Estimates for ideal, clean interfaces

According to ML-r²SCAN+rVV10, Pnma Ca3AsN(100) on Pnma SrIn2O4(001) has a work of separation per unit area of 1.11 J/m^2.
At the ML-r²SCAN+rVV10 level, tetragonal Ta3B2(110) covered by rhombohedral Y2C(0001) shows a work of separation per unit area of 3.32 J/m^2.
According to ML-r²SCAN+rVV10, wolframite NiWO4(120) covered by orthorhombic LaYO3(110) has a work of separation per unit area of 1.67 J/m^2.
According to ML-r²SCAN+rVV10, hexagonal ZrNi3(10-10) covered by C15 YNi2(110) has a work of separation per unit area of 3.95 J/m^2.
At the ML-r²SCAN+rVV10 level, Fm-3m ZrN(100) on P-4m2 InGaSb2(001) [zincblende (100)] (remark: this method failed a lab check: work of separation) shows a work of separation per unit area of 1.39 J/m^2.
According to ML-r²SCAN+rVV10, Im-3m Cs(110) on R-3c TeO3(01-12) (remark: this method failed a lab check: work of separation) has a work of separation per unit area of 2.55 J/m^2.
According to ML-r²SCAN+rVV10, tetragonal NbPd3(001) covered by cubic Pd3Sn(110) has a work of separation per unit area of 3.98 J/m^2.
According to ML-r²SCAN+rVV10, La(111) bonded to LaAlO3(10−14) (remark: this method failed a lab check: a work of adhesion's change between two substrates) has an interface separation energy of 1.96 J/m^2.
At the ML-r²SCAN+rVV10 level, half-Heusler LiAlSi(100) covered by B2 ErMg(100) (remark: this method failed a lab check: work of separation) shows a work of separation per unit area of 2.59 J/m^2.
According to ML-r²SCAN+rVV10, tetragonal Sr4As2O(001) covered by zircon-type YVO4(110) has a work of separation per unit area of 0.77 J/m^2.
At the ML-r²SCAN+rVV10 level, cubic TaC(100) covered by fcc Pt(111) shows a work of separation per unit area of 3.3 J/m^2.
According to ML-r²SCAN+rVV10, Re(0001) on TiSi2(001) (C54 structure) (remark: this method has passed no lab check, and failed one on pairs that react) has an interface separation energy of 4.31 J/m^2.